Calculated results with some random noise added

The F_O–W_In pair in IGZO (space group P2/m) (an ordered alloy) was studied in approximate HSE (remark: F_O–W_In(+4) may not be converged), where its transition level above valence band (+4/+3) equals 1.68 eV.